Machine-learning estimates for materials that may not exist (not calculations)

ML-r2SCAN+rVV10 run on IrPSe [P2_13, cubic], neutral Se-site vacancy, μ_Se at the Se-rich limit finished: formation enthalpy = 4.44 eV